These calculated values have been blurred a little, so none is exact.

Next is an O_N center in sinoite (Si₂N₂O), where approximate HSE06 puts the metastable transition level above valence band (0/-1) at about 4.6 eV.
The approximate HSE06 number for the metastable transition level above valence band (+5/+4) of S on O's site next to S on O's site in monoclinic HfO2 (P21/c) (remark: a level of S_O–S_O may be missing) is about 0.39 eV.
With approximate PBE0, the metastable transition level above valence band (+3/+2) for the Sn_Zn-Sn_Zn associate in wurtzite ZnO (P6₃mc, #186) is 1.7 eV.
Applied to the B_Al-B_Al associate in w-AlN (remark: some electrons of B_Al–B_Al(-2) may be the host's own), approximate HSE06 gives the metastable transition level above valence band (-1/-2) as about 4.83 eV.
Method: approximate r²SCAN; property: metastable transition level above valence band (+1/0); structure: Ge on Al's site next to interstitial O in alpha-Al2O3 (R-3c); value: about 3.14 eV.
